orthorhombic ZnRb$_2$O$_3$ (Cmce); ML-r²SCAN+U and HSE06; optical birefringence 0.066
triclinic GaCr$_7$TlNb$_7$O$_{30}$ (P$\bar{1}$); ML-DFT-HSE06; optical birefringence 0.115
Pr4Gd4Cu4ZrTiO20 (P-1); ML-HSE06, on the structure from r²SCAN+U, of the electrons alone, at long wavelengths; optical birefringence 0.120
monoclinic MoCa$_6$Se$_5$ (C2/m); ML-r²SCAN and r²SCAN+rVV10; optical birefringence 0.036
monoclinic Na$_2$Er$_2$B$_2$WO$_{10}$ (C2/m); ML-DFT-r2SCAN; optical birefringence 0.051
orthorhombic PuSr$_2$O$_5$ (Pnma); ML-DFT-HSE06; optical birefringence 0.084
Ca5Al2As6 (Pbam); ML-DFT-r2SCAN; optical birefringence 0.238
trigonal PaAlPdO$_6$ (P312); ML-r²SCAN+U and HSE06; optical birefringence 0.069
LiTl2HO3 (Immm); ML-DFT-HSE06; optical birefringence 0.227
BiCdSnS4 (P4/nnc); ML-r²SCAN, of the electrons alone, at long wavelengths; optical birefringence 0.051
Hf3O4H4 (C2/m); ML-r²SCANh, of the electrons alone, at long wavelengths; optical birefringence 0.104
Ca2TiO4 (Fd-3m); ML-DFT-r2SCAN; optical birefringence 0.001